Estimated by a model fitted to DFT

HfZrO4 (Pc), Ti_Hf-Be_i complex, an ordered alloy by surrogate HSE06 (remark: shallow levels aren't counted) -> ε(+1/0) above the valence band maximum 4.58 eV
A-La2O3, Y-on-La substitution as a nearest neighbour of the Sc_La substitutional defect by surrogate HSE06 (remark: shallow levels aren't counted) -> transition level above valence band (+1/0) 0.58 eV
theta-Al2O3 (C2/m), one Cu atom in place of a host Al atom in the first coordination shell of the Be-on-Al substitution by ML-HSE06 -> binding energy (positive if they attract) (Be_Al(0) + Cu_Al(0) → Be_Al–Cu_Al(0)) 0.44 eV
cubic Sc2O3 (Ia-3), substitutional Lu on the Sc sublattice paired with Se replacing an O atom by ML-HSE06 (remark: shallow levels aren't counted) -> thermodynamic 0/-1 level above the valence band 5.58 eV
bulk 2H-WSe2, mobile interstitial Cr [+1] by ML-predicted HSE06 -> rate-limiting migration barrier 0.73 eV
bixbyite In2O3 (Ia-3), Mn_i defect immediately neighbouring the Na_In substitutional defect by surrogate HSE06 -> pair binding energy at total charge +1 3.53 eV
wurtzite AlN, C_N substitutional defect next to substitutional Sr on the Al site by ML-HSE06 -> binding energy (positive if they attract) (C_N(0) + Sr_Al(0) → C_N–Sr_Al(0)) 1.25 eV
CaF2 (Fm-3m), Be_Ca substitutional defect and a single O atom replacing F side by side by estimated HSE06 -> binding energy associated with Be_Ca(0) + O_F(-1) → Be_Ca–O_F(-1) 0.76 eV
monoclinic ZrO2, Ta_Zr-Ti_Zr pair by ML-predicted HSE06 -> binding energy (positive if they attract) (between neutral defects) 1.14 eV
BeO (P63mc), migration of interstitial Ti, wurtzite, charge +2 by ML-predicted r2SCAN -> migration enthalpy 1.54 eV
rhombohedral LaAlO3 (R-3c), Ba on La's site next to W on Al's site by estimated HSE06 (remark: shallow levels aren't counted) -> energy of the -1/-2 transition above the valence band top 5.17 eV
zinc-blende InP, C on In's site next to interstitial Mn by ML-estimated HSE06 (remark: shallow levels aren't counted) -> E(0/-1) − E_VBM 1.3 eV